| crystal | space group | functional | mass density [g/cm^3] |
|---|---|---|---|
| Hf<sub>4</sub>Cu<sub>6</sub>NiAg<sub>2</sub>Ir<sub>3</sub> | Imm2 | ML-DFT (r2SCAN) | 14 |
| Ta<sub>2</sub>Ti<sub>2</sub>NbGa<sub>3</sub>CN<sub>12</sub> | I-4 | ML-DFT (r2SCAN) | 6.2 |
| Ca<sub>4</sub>Os<sub>3</sub>Pd<sub>3</sub>S<sub>12</sub> | R-3 | ML-DFT (r2SCAN) | 5.2 |
| Ni<sub>2</sub>(TeO<sub>4</sub>)<sub>3</sub> | R-3 | ML-r²SCAN+U | 5.5 |
| Ca<sub>7</sub>Mg<sub>8</sub>NiO<sub>16</sub> | Amm2 | ML-r²SCAN+U | 3.7 |
| C<sub>19</sub>Ga<sub>17</sub>ClO | P2<sub>1</sub> | ML-r²SCAN+rVV10 | 4.8 |
| CrMnSb | Pnma | ML-DFT (r2SCAN) | 6.7 |
| VRuSi | Cmcm | ML-DFT (r2SCAN) | 7.7 |
| Ca2Y3Hf5Os20 | R3m | ML-DFT (r2SCAN) | 16 |
| Th<sub>4</sub>MnFe<sub>3</sub>N<sub>4</sub> | P2/c | ML-DFT (r2SCAN) | 10 |
| Tl<sub>6</sub>InAg<sub>6</sub>Hg<sub>2</sub>Sb<sub>2</sub> | Ima2 | ML-DFT (PBEsol) | 10 |
| Y<sub>4</sub>CO<sub>2</sub>Se | P2/m | ML-DFT (r2SCAN) | 5.8 |